Estimates for ideal, clean interfaces

estimated r²SCAN+rVV10 gives Fm-3m AcH2(111) on Pm-3m TmIn3(111) a work of separation of 1.37 J/m².
estimated r²SCAN+rVV10 gives the α-Al (110)/monoclinic TiO (201) interface a work of separation of 1.88 J/m².
estimated r²SCAN+rVV10 predicts that the cubic ScPt (110)/B2 HoMg (110) interface has a work of separation of 2.39 J/m².
estimated r²SCAN+rVV10 gives the cubic Laves phase YNi2 (100)/cubic Ar (100) interface (remark: this method failed a lab check: work of separation) a work of separation of 0.18 J/m².
estimated r²SCAN+rVV10 gives I41/amd BaCu2O2(100) on P3121 GeO2(10-10) a work of separation of 1.61 J/m².
estimated r²SCAN+rVV10 gives the cubic InP (111)A/monoclinic As2Te3 (001) interface a work of separation of 0.57 J/m².
estimated r²SCAN+rVV10 predicts that the rhombohedral Ni3C (01-12)/rhombohedral Bi4Te3 (10-14) interface (remark: this method failed a lab check: work of separation) has a work of separation of 2.55 J/m².
estimated r²SCAN+rVV10 gives the hexagonal Co (10-11)/cubic LaCd (100) interface a work of separation of 3.26 J/m².